Estimated by a model fitted to DFT

Crystal	Symmetry	System	Method	Result
2H-aluminium nitride	-	Al-site Mn complexed with Al-site Y	surrogate DFT-HSE06	pairing energy (positive = bound) for $\mathrm{Mn_{Al}}^{+2}$ + $\mathrm{Y_{Al}}^{0}$ → ($\mathrm{Mn_{Al}}$–$\mathrm{Y_{Al}}$)$^{+2}$ 0.17 eV
2H-moly disulfide	P6$_{3}$/mmc, #194	interstitial H complexed with interstitial O	ML-DFT-HSE06	pairing energy (positive = bound) for neutral pair from neutral constituents 0.31 eV
4H-SiC	P63mc	Ga on Si's site next to Se on Si's site	estimated DFT-HSE06	pairing energy (positive = bound) for E$_{F}$ at midgap 0.98 eV
diamond cubic Si	Fd-3m	In on Si's site next to Y on Si's site	ML-estimated DFT-HSE06	pairing energy (positive = bound) for $\mathrm{In_{Si}}^{-1}$ + $\mathrm{Y_{Si}}^{0}$ → ($\mathrm{In_{Si}}$–$\mathrm{Y_{Si}}$)$^{-1}$ 0.57 eV
rutile (titanium(IV) oxide)	-	Ti-site Nb complexed with Ti-site Ta	ML-DFT-HSE06	pairing energy (positive = bound) for $\mathrm{Nb_{Ti}}^{+1}$ + $\mathrm{Ta_{Ti}}^{+1}$ → ($\mathrm{Nb_{Ti}}$–$\mathrm{Ta_{Ti}}$)$^{+2}$ -0.03 eV
zincite (zinc monoxide)	-	Zn-site Ge complexed with a Zn self-interstitial	estimated DFT-HSE06	pairing energy (positive = bound) for $\mathrm{Ge_{Zn}}^{0}$ + $\mathrm{Zn_{i}}^{+2}$ + e⁻ → ($\mathrm{Ge_{Zn}}$–$\mathrm{Zn_{i}}$)$^{+1}$ 1.02 eV
zinc-blende GaAs	F-43m	Ca on Ga's site next to interstitial As	ML-estimated DFT-HSE06	pairing energy (positive = bound) for $\mathrm{Ca_{Ga}}^{-1}$ + $\mathrm{As_{i}}^{+2}$ + h⁺ → ($\mathrm{Ca_{Ga}}$–$\mathrm{As_{i}}$)$^{+2}$ 1 eV
α-aluminum(III) oxide	R$\bar{3}$c, #167	Al-site Mg complexed with Al-site Ta	estimated DFT-HSE06	pairing energy (positive = bound) for $\mathrm{Mg_{Al}}^{-1}$ + $\mathrm{Ta_{Al}}^{-2}$ → ($\mathrm{Mg_{Al}}$–$\mathrm{Ta_{Al}}$)$^{-3}$ -0.59 eV
baddeleyite-type hafnium(IV) oxide	-	Hf-site Be complexed with O-site N	ML-estimated DFT-HSE06	pairing energy (positive = bound) for neutral pair from neutral constituents 3.31 eV
bixbyite diindium trioxide	Ia$\bar{3}$, #206	In-site Nb complexed with interstitial F	ML-estimated DFT-HSE06	pairing energy (positive = bound) for $\mathrm{Nb_{In}}^{+2}$ + $\mathrm{F_{i}}^{0}$ → ($\mathrm{Nb_{In}}$–$\mathrm{F_{i}}$)$^{+2}$ 0.32 eV
diamond-cubic Ge	Fd-3m	N on Ge's site next to P on Ge's site	ML-estimated DFT-HSE06	pairing energy (positive = bound) for $\mathrm{N_{Ge}}^{-1}$ + $\mathrm{P_{Ge}}^{+1}$ → ($\mathrm{N_{Ge}}$–$\mathrm{P_{Ge}}$)$^{0}$ 1.1 eV
alpha-quartz silicon(IV) oxide	-	Si-site Sb complexed with Si-site Y	ML-predicted DFT-HSE06	pairing energy (positive = bound) for $\mathrm{Sb_{Si}}^{+1}$ + $\mathrm{Y_{Si}}^{-1}$ → ($\mathrm{Sb_{Si}}$–$\mathrm{Y_{Si}}$)$^{0}$ 1.2 eV
zinc blende aluminium arsenide	-	Al-site K complexed with interstitial Li	ML-estimated DFT-HSE06	pairing energy (positive = bound) for $\mathrm{K_{Al}}^{-1}$ + $\mathrm{Li_{i}}^{+1}$ → ($\mathrm{K_{Al}}$–$\mathrm{Li_{i}}$)$^{0}$ 0.78 eV
beta-Ga2O3	C2/m	Re on Ga's site next to Zn on Ga's site	surrogate DFT-HSE06	pairing energy (positive = bound) for neutral pair from neutral constituents 3.14 eV
ordered Hf$_{0.5}$Zr$_{0.5}$O$_{2}$	Pc, #7	Hf-site Sr complexed with a Zr vacancy defect, ordered alloy	ML-estimated DFT-HSE06	pairing energy (positive = bound) for $\mathrm{Sr_{Hf}}^{0}$ + $\mathrm{Vac_{Zr}}^{0}$ → ($\mathrm{Sr_{Hf}}$–$\mathrm{Vac_{Zr}}$)$^{0}$ 1.81 eV
zinc blende boron nitride	-	B-site C complexed with B-site Mg	estimated DFT-HSE06	pairing energy (positive = bound) for $\mathrm{C_{B}}^{+1}$ + $\mathrm{Mg_{B}}^{0}$ → ($\mathrm{C_{B}}$–$\mathrm{Mg_{B}}$)$^{+1}$ 0.67 eV
baddeleyite (zirconium(IV) oxide)	-	Zr vacancy defect complexed with interstitial F	surrogate DFT-HSE06	pairing energy (positive = bound) for neutral pair from neutral constituents 0.59 eV
zinc blende indium monophosphide	F$\bar{4}$3m, #216	P-site Cl complexed with P-site Ga	ML-estimated DFT-HSE06	pairing energy (positive = bound) for $\mathrm{Cl_{P}}^{+2}$ + $\mathrm{Ga_{P}}^{-2}$ → ($\mathrm{Cl_{P}}$–$\mathrm{Ga_{P}}$)$^{0}$ 1.22 eV
rhombohedral LaAlO3	R-3c	Mg on Al's site next to Ta on La's site	surrogate DFT-HSE06	pairing energy (positive = bound) for E$_{F}$ at midgap 0.59 eV
carbon	Fd$\bar{3}$m, #227	substitutional Au impurity complexed with a substitutional O impurity	ML-predicted DFT-HSE06	pairing energy (positive = bound) for $\mathrm{Au_{C}}^{-2}$ + $\mathrm{O_{C}}^{0}$ → ($\mathrm{Au_{C}}$–$\mathrm{O_{C}}$)$^{-2}$ 4.66 eV
wurtzite GaN	P63mc	La on Ga's site next to P on N's site	ML-DFT-HSE06	pairing energy (positive = bound) for $\mathrm{La_{Ga}}^{+1}$ + $\mathrm{P_{N}}^{0}$ → ($\mathrm{La_{Ga}}$–$\mathrm{P_{N}}$)$^{+1}$ 0.08 eV
hafnon (hafnium(IV) silicate)	-	Hf-site B complexed with Si-site Fe	ML-DFT-HSE06	pairing energy (positive = bound) for E$_{F}$ at midgap 0.48 eV
indium gallium zinc oxide	P2/m, #10	Ga vacancy defect complexed with interstitial Mn, ordered alloy	ML-estimated DFT-HSE06	pairing energy (positive = bound) for E$_{F}$ at the VBM 2.87 eV
zinc blende Si$_{0.5}$Ge$_{0.5}$	F$\bar{4}$3m, #216	Si-site C complexed with interstitial Cu, ordered alloy	surrogate DFT-HSE06	pairing energy (positive = bound) for $\mathrm{C_{Si}}^{0}$ + $\mathrm{Cu_{i}}^{0}$ → ($\mathrm{C_{Si}}$–$\mathrm{Cu_{i}}$)$^{0}$ 0.44 eV
zinc blende ZnTe	-	Te-site P complexed with interstitial Be	ML-estimated DFT-HSE06	pairing energy (positive = bound) for $\mathrm{P_{Te}}^{-1}$ + $\mathrm{Be_{i}}^{+2}$ → ($\mathrm{P_{Te}}$–$\mathrm{Be_{i}}$)$^{+1}$ 1.24 eV
cuprite (red copper oxide)	-	interstitial C complexed with interstitial Cl	ML-estimated DFT-HSE06	pairing energy (positive = bound) for $\mathrm{C_{i}}^{+1}$ + $\mathrm{Cl_{i}}^{0}$ → ($\mathrm{C_{i}}$–$\mathrm{Cl_{i}}$)$^{+1}$ 1.77 eV
CuAu-I ordered InGaAs2	P-4m2	Br on As's site next to a vacancy of As, an ordered alloy	surrogate DFT-HSE06	pairing energy (positive = bound) for E$_{F}$ at the VBM -0.33 eV
2H-tungsten(IV) selenide	-	W-site Al complexed with W-site Ti	surrogate DFT-HSE06	pairing energy (positive = bound) for E$_{F}$ at the VBM 0.34 eV
zinc blende cadmium(II) telluride	-	Te-site F complexed with Cd-site Sn	ML-estimated DFT-HSE06	pairing energy (positive = bound) for neutral pair from neutral constituents 0.88 eV